Crystal & Symmetry & System & Theory & Result \\
\hline
LaO(O$_2$) & No. 59 & (001) face & ML-r²SCAN+rVV10 & work function Φ 5.67 eV \\
Sc$_3$Al$_2$Cr$_2$Ga$_{12}$Rh$_{15}$ & No. 8 & - & ML-r²SCAN & electron-phonon resistivity at 300 K 45.4 μΩ-cm \\